Task: estimate the ML-r²SCAN+rVV10 shifted to the HSE06 gap result for As2FeMnS9SbSr2 (Cm).
Answer: Δn (long-wavelength limit) 0.205